Si (111) contacted by VIr, with segregated W
functional: ML-r2SCAN with HSE06 band edges
remark: this method failed a lab check
Ec − EF at the interface: 0.60 eV

H-terminated diamond (100) contacted by Sc2Pt
functional: ML-r2SCAN with HSE06 band edges
remark: this method failed a lab check
Ec − EF at the interface: 4.26 eV

Ge (110) contacted by Pd3B
functional: ML-r2SCAN with HSE06 band edges
remark: this method failed a lab check
Ec − EF at the interface: 0.60 eV

ZrGe on 4H-SiC(000-1)
functional: ML-r2SCAN with HSE06 band edges
remark: this method failed a lab check
Ec − EF at the interface: 1.23 eV

GaN (0001) contacted by Ni3Al
functional: ML-r2SCAN with HSE06 band edges
remark: this method failed a lab check
Ec − EF at the interface: 1.47 eV

ZnTe (001) contacted by AuCu
functional: ML-r2SCAN with HSE06 band edges
remark: this method failed a lab check
Ec − EF at the interface: 1.22 eV

Si (100) contacted by Ni2P, with segregated Y
functional: ML-r2SCAN with HSE06 band edges
remark: this method failed a lab check
Ec − EF at the interface: 0.34 eV

ZrNi on Ge(110)
functional: ML-r2SCAN with HSE06 band edges
remark: this method failed a lab check
Ec − EF at the interface: 0.49 eV

3C-SiC (110) contacted by YRh5
functional: ML-r2SCAN with HSE06 band edges
remark: this method failed a lab check
Ec − EF at the interface: 0.61 eV

InAlP2 (001) contacted by ZrPd3
functional: ML-r2SCAN with HSE06 band edges
remark: this method failed a lab check
Ec − EF at the interface: 1.10 eV

4H-SiC (000-1) contacted by YPt2
functional: ML-r2SCAN with HSE06 band edges
remark: this method failed a lab check
Ec − EF at the interface: 1.08 eV

6H-SiC (0001) contacted by CaAu5
functional: ML-r2SCAN with HSE06 band edges
remark: this method failed a lab check
Ec − EF at the interface: 1.31 eV

AlAs (001) contacted by Ti5Sn3
functional: ML-r2SCAN with HSE06 band edges
remark: this method failed a lab check
Ec − EF at the interface: 0.78 eV

Si (110) contacted by LaPb3
functional: ML-r2SCAN with HSE06 band edges
remark: this method failed a lab check
Ec − EF at the interface: 0.57 eV

ZnSe (001) contacted by ZrNi
functional: ML-r2SCAN with HSE06 band edges
remark: this method failed a lab check
Ec − EF at the interface: 0.91 eV

ZnO (0001) contacted by Sc3In
functional: ML-r2SCAN with HSE06 band edges
remark: this method failed a lab check
Ec − EF at the interface: -0.18 eV

O-terminated diamond (111) contacted by Y
functional: ML-r2SCAN with HSE06 band edges
remark: this method failed a lab check
Ec − EF at the interface: 4.29 eV

diamond (111) contacted by V
functional: ML-r2SCAN with HSE06 band edges
remark: this method failed a lab check
Ec − EF at the interface: 4.07 eV

3C-SiC (100) contacted by Re2P
functional: ML-r2SCAN with HSE06 band edges
remark: this method failed a lab check
Ec − EF at the interface: 0.47 eV

ZnO (0001) contacted by Er3Si5
functional: ML-r2SCAN with HSE06 band edges
remark: this method failed a lab check; 4f levels left out
Ec − EF at the interface: -0.61 eV

LaPd5 on GaAs(001)
functional: ML-r2SCAN with HSE06 band edges
remark: this method failed a lab check
Ec − EF at the interface: 0.68 eV

4H-SiC (0001) contacted by Hf2Cu
functional: ML-r2SCAN with HSE06 band edges
remark: this method failed a lab check
Ec − EF at the interface: 1.18 eV

Si (111) contacted by ZrTe3, with segregated W
functional: ML-r2SCAN with HSE06 band edges
remark: this method failed a lab check
Ec − EF at the interface: 0.43 eV

diamond (111) contacted by NiZn
functional: ML-r2SCAN with HSE06 band edges
remark: this method failed a lab check
Ec − EF at the interface: 4.27 eV